Surrogate-model predictions

Hf0.5Zr0.5O2 in hafnia's polar orthorhombic form, with Hf and Zr in alternate (001) planes, Be at an interstitial site and the Mg-on-Hf substitution side by side
functional: ML-estimated HSE06
complex binding energy, Mg_Hf(0) + Be_i(+2) → Mg_Hf–Be_i(+2): 0.8 eV

monoclinic HfO2, B replacing a Hf atom next to P replacing an O atom
functional: ML-HSE06
remark: shallow levels aren't counted
location of ε(+4/+2) above the valence band edge: 2.26 eV

zinc-blende SiC, Ga on C's site next to a vacancy of Si
functional: ML-predicted HSE06
remark: shallow levels aren't counted
0/-1 thermodynamic level (from VBM): 1.26 eV

cubic boron nitride, interstitial vanadium adjacent to a hafnium-on-boron substitution
functional: ML-predicted HSE06
remark: shallow levels aren't counted
trap level Et − Ev (+2/+3): 2.08 eV

wurtzite GaN, Be_Ga-Y_Ga complex
functional: surrogate HSE06
remark: shallow levels aren't counted
transition level above valence band (0/-1): 0.57 eV

rock-salt MgO, Ga on Mg's site next to Sb on Mg's site
functional: ML-predicted HSE06
energy gain upon Ga_Mg(-1) + Sb_Mg(-1) → Ga_Mg–Sb_Mg(-2): 0.3 eV

silicon (Si), complex formed by a substitutional Sb impurity and vanadium at an interstitial site
functional: ML-HSE
remark: shallow levels aren't counted
transition level above valence band (+2/+1): 0.63 eV

corundum (Al2O3), substitutional Mg on the Al sublattice next to a Sr_Al substitution
functional: ML-HSE06
defect-pair binding energy for Mg_Al(0) + Sr_Al(+1) → Mg_Al–Sr_Al(+1): 0.97 eV

diamond, diffusing Cr interstitials carrying total charge +3
functional: ML-estimated HSE06
kinetic barrier to long-range diffusion: 2.25 eV

wurtzite AlN, one La atom in place of a host Al atom in the first coordination shell of the N vacancy
functional: estimated HSE06
remark: shallow levels aren't counted
distance of the -1/-2 level below the conduction band: 0.34 eV

fluorite CaF2, Hf-on-Ca substitution next to the Be-on-Ca substitution
functional: estimated HSE06
remark: shallow levels aren't counted
transition level below conduction band (-1/-2): 0.4 eV

anatase TiO2, complex of substitutional Mg on the Ti sublattice and Na replacing a Ti atom
functional: ML-predicted HSE06
remark: shallow levels aren't counted
distance of the -3/-5 level below the conduction band: 1.8 eV

quartz (SiO2) (P3221), first-neighbour pair formed by C at a site normally held by Si and Zn on the Si sublattice
functional: ML-predicted HSE06
binding energy (positive if they attract) (C_Si(0) + Zn_Si(-2) → C_Si–Zn_Si(-2)): 0.67 eV

monoclinic ZrO2, 1NN complex of an extra Cu atom between lattice sites with the Zn-on-Zr substitution
functional: ML-estimated HSE06
remark: shallow levels aren't counted
ε(+2/+1) − E_V: 0.5 eV

cubic BAs, chlorine at an arsenic site next to a silicon atom occupying a boron site
functional: surrogate HSE06
remark: shallow levels aren't counted
thermodynamic charge transition level (+2/+1) from the valence band: 0.38 eV

germanium, nearest-neighbour pair of Pt at a site normally held by Ge and the Sn-on-Ge substitution
functional: estimated HSE06
complex binding energy with E_F at the valence band's top: 0.14 eV

B4 ZnO, Cu_Zn-Si_O complex
functional: estimated HSE06
remark: shallow levels aren't counted
+3/+2 level relative to the VBM: 0.54 eV

tetragonal SrTiO3, nearest-neighbor pair of a vacancy on the O site and Fe replacing a Sr atom
functional: ML-predicted HSE06
binding energy (positive if they attract) (Fermi level at the conduction band's bottom): 0.24 eV

2H-WSe2, Ag on W's site next to Be on W's site
functional: ML-estimated HSE06
association energy for Ag_W(0) + Be_W(-1) → Ag_W–Be_W(-1): 1.19 eV

α-BeO, S at a site normally held by O paired with an interstitial H atom at nearest-neighbour distance
functional: ML-estimated HSE06
remark: shallow levels aren't counted
transition level above valence band (+3/+1): 0.33 eV

InGaZnO4 (P2/m), B-on-Ga substitution in the first coordination shell of the Ba-on-Ga substitution, an ordered alloy
functional: ML-predicted HSE06
remark: shallow levels aren't counted
transition level below conduction band (+2/+1): 2.96 eV

tetragonal GeO2, one Mn atom in an interstitial position as a nearest neighbour of F on the O sublattice
functional: surrogate HSE06
remark: shallow levels aren't counted
+4/+3 level, VBM-referenced: 0.8 eV

SiGe, ordered as zinc blende (the real alloy is random), nearest-neighbour configuration of one Ta atom in place of a host Si atom and an empty Si lattice site
functional: ML-predicted HSE06
remark: shallow levels aren't counted
0/-1 charge-state transition energy above the VBM: 0.45 eV

zinc-blende GaAs, F_As-Sc_Ga pair
functional: ML-HSE06
remark: shallow levels aren't counted
ε(+2/0) above the valence band maximum: 0.64 eV

rutile SnO2 (P42/mnm), N_i interstitial beside Se replacing an O atom
functional: estimated HSE06
pair binding energy at total charge +2: 0.07 eV

beta-Ga2O3, substitutional S on the O sublattice next to a W_Ga substitution
functional: surrogate HSE06
remark: shallow levels aren't counted
ε(+3/+2) − E_V: 1.85 eV

cubic Sc2O3 (Ia-3), complex of gallium substituting for scandium and zinc substituting for scandium
functional: ML-predicted HSE06
equilibrium binding energy at the conduction band's bottom: -0.34 eV

TiC (Fm-3m), Re migration by the vacancy mechanism, rock-salt, on C's site, paired with a vacancy of C
functional: estimated r2SCAN
diffusion barrier: 4.43 eV

ZnS, Sn_i [0], zinc-blende
functional: surrogate r2SCAN
migration energy: 0.72 eV

β-Si3N4, nearest-neighbour configuration of Li at a site normally held by Si and the Na_Si substitutional defect
functional: ML-predicted HSE06
remark: shallow levels aren't counted
-4/-5 level below the conduction band minimum: 2.42 eV

3C-GaP, Si atom occupying a P site paired with W at a Ga site
functional: surrogate HSE06
binding energy (positive if they attract) (Si_P(-1) + W_Ga(0) → Si_P–W_Ga(-1)): 0.28 eV

hexagonal La2O3 (P-3m1), Mn_i-N_i complex
functional: estimated HSE06
binding energy of the complex formed via Mn_i(0) + N_i(-1) → Mn_i–N_i(-1): 0.48 eV